| Crystal | Space group | Functional | Refractive index along the c axis at 589 nm |
|---|---|---|---|
| KTlLa2S4 | P-6m2 | ML-r2SCAN shifted to the HSE06 gap with spin–orbit coupling | 2.47 |
| Li2ScCeSe4 | P2/m, no. 10 | ML-r2SCAN+rVV10 shifted to the HSE06 gap | 2.53 |